ML-r2SCAN+rVV10 gives a Sr6Mg2Sb2Te5(0001) slab in R-3m a valence band maximum below the vacuum level of 4.45 eV.
ML-DFT-r2SCAN gives a Ba3SiO5(101) slab in P4/ncc a valence band maximum below the vacuum level of 4.08 eV.
ML-DFT-r2SCAN gives a Zn16OsSi15N32(011) slab in P1 a valence band maximum below the vacuum level of 4.71 eV.
ML-r2SCAN+D4 gives a (011) slab of chromium tin oxide (CrSn4O11) in P-1 a valence band maximum below the vacuum level of 7.97 eV.
ML-r2SCAN+U gives a (401) slab of potassium iridium oxide (K4IrO4) in C2/m a valence band maximum below the vacuum level of 2.48 eV.
ML-DFT-r2SCAN gives a SrAs2O6(0001) slab in P-31m a valence band maximum below the vacuum level of 4.16 eV.
ML-DFT-r2SCAN gives a Si2Tc2Sn3IrO16(33-1) slab in Cc a valence band maximum below the vacuum level of 6.03 eV.
ML-DFT-r2SCAN gives a (001) slab of bismuth tantalum oxide (BiTaO4) in Pbca a valence band maximum below the vacuum level of 6.45 eV.
ML-r2SCAN+rVV10 predicts that the (121) surface of ScRhO3 in Pnma has a valence band maximum below the vacuum level of 5.45 eV.
ML-DFT-r2SCAN predicts that the (11-20) surface of Ga2SeS in P321 has a valence band maximum below the vacuum level of 5.81 eV.
ML-r2SCAN+rVV10 gives a Si2TeS2(13-1) slab in Cc a valence band maximum below the vacuum level of 5.48 eV.
ML-r2SCAN+U gives a Co(AsF3)2(AsF6)2(010) slab in P21/c a valence band maximum below the vacuum level of 8.72 eV.